# Surrogate-model predictions for possibly hypothetical materials (not calculations)

SnO(001) deposited on KErTe2(10-14)
functional: ML-r2SCAN+rVV10
interface dipole potential step ΔV: -0.06 eV

hexagonal ScNiCu (P-62m)
functional: ML-r2SCAN meta-GGA
universal anisotropy: 0.41